| Crystal | Symmetry | Method | Interband contribution to ε_2 at 1.5 eV |
|---|---|---|---|
| La15Cu2Ag4Pt12F3 | P2/m | ML-r2SCAN | 19.0 |